ML estimates for known or invented materials

[ML-r2SCAN] Ca3Ni2Ga4 [C2/m, #12]: K0 = 59 GPa